Predictions of a model fitted to DFT for known or invented materials (not first-principles results).

ML-r2SCAN+U run on Al6GaIn17O36 (100) surface (P1, no. 1), from the bulk band edges finished: ionisation energy = 6.66 eV
ML-r2SCAN meta-GGA run on silver carbonate (110) surface (Cmc21, no. 36), from the bulk band edges finished: ionisation energy = 5.39 eV